In7 Nb1 Pt1 in No. 189 / ML-r2SCAN / density of states at the Fermi level with spin-orbit coupling 0.436 per eV per atom
Br1 Ca1 Gd1 O4 S1 Sn3 in No. 129 / ML-r2SCAN+rVV10 / Debye temperature from the mean phonon frequency 434 K
Cr2 La2 Os2 Te10 Ti5 in No. 38 / ML-r2SCAN / magnetic moment per atom 0.001 μB/atom
CeSc4Co26P16 in I4/mmm / ML-r2SCAN / elastic modulus c11 366 GPa
Chevrel phase EuMo6S8 / ML-r2SCAN / spin polarisation at the Fermi level 34 %
Ca1 Ir2 Zr2 in No. 71 / ML-r2SCAN / RMS Fermi velocity 3.84 ×10⁵ m/s
Hf9Mo4O3 in P63/mmc, neutral Hf vacancy, Hf-rich / ML-r2SCAN / unrelaxed defect formation energy 3.37 eV
Ca1 Mg1 Sr4 in No. 187 / ML-r2SCAN / spectral width of the indefinite-permittivity range 0.000 eV
PtC10As2H10Cl4 in No. 12 / ML-r2SCAN+rVV10 / energy of the next conduction band above the lowest one 0.67 eV
Ag1 Al2 Au8 Si3 in No. 14 / ML-r2SCAN / worst-axis resistivity scaling figure of merit ρ0 × λ 26.5 ×10⁻¹⁶ Ω m²
Br2 Cd3 O2 in No. 14 / ML-r2SCAN / electron polaron binding energy Ep 38 meV
Li1 Mg2 Ni2 V1 in No. 105 / ML-r2SCAN / interband imaginary permittivity ε″ at 0.5 eV 53
Ge1 Se3 Tl1 in No. 61, N at the Se position (N_Se) / ML-r2SCAN+rVV10 with HSE06 band edges (remark: further charges may be stable) / (0/-1) thermodynamic transition level below the conduction band edge 1.30 eV
Co3 Cu1 O16 P4 in No. 6 / ML-r2SCAN+U shifted to the HSE06 gap / lowest photon energy with direct absorption coefficient α_dir ≥ 10 μm⁻¹ 1.83 eV
Ga4 Mg1 Y1 in No. 69 / ML-r2SCAN / resistivity–mean free path product (ρλ) 17.2 ×10⁻¹⁶ Ω m²
As3 Np2 Rb4 S18 Sc5 in No. 1 / ML-r2SCAN+rVV10 / estimated band-gap energy (incl. SOC) 1.04 eV
Ga1 Mg6 Ni1 in No. 139 / ML-r2SCAN / resistivity–mean free path product (ρλ) 12.4 ×10⁻¹⁶ Ω m²
BaF2(111)/HgZn2As2(0001) (P-3m1) stack, lattice match 2 / ML-r2SCAN+rVV10 / interface dipole -0.92 eV
B2 Fe2 Mo1 in No. 127 / ML-r2SCAN / resistivity–mean free path product (ρλ) 14.6 ×10⁻¹⁶ Ω m²
Rh6 Sc1 Tc1 in No. 123 / ML-r2SCAN / elastic modulus c44 177.2 GPa
ScGa12Al3 in P4/mmm / ML-r2SCAN / spectral width of the indefinite-permittivity range 0.000 eV
Ba2SnO4 in P31 / ML-r2SCAN+rVV10 / volume per atom 19.3 Å³ per atom
Ba2 Br1 F3 in No. 164 / ML-r2SCAN / estimated V(∂Eg^dir/∂V) -1.45 eV
interface of GaAsP (68.75% P) with AlGaAs (43.75% Al), strained to GaAs0.875P0.125 (001) / ML-HSE06 with spin–orbit coupling / estimated band gap of the first layer 1.74 eV